Surrogate-model predictions

LaPb3(100) [Pm-3m]/TiN(100) [Fm-3m]; ML-predicted r2SCAN+rVV10; work per unit area to separate the interface into two free surfaces 1.15 J m⁻²